Estimates, from a fitted model

Each compound, then its ML-estimated shear modulus [GPa]
Sm2SrAl2S7 is 31
cubic perovskite ZnCsF3 is 34
Fe2Gd2SrO7 is 73
Y0.2Er0.8 is 27
Sc2NbTaO8 is 79
Ti3Si0.4Ge0.6C2 is 130
orthorhombic Ag2Al0.01Sn0.99Se3 (Imm2) is 12
Mn4YF8 is 30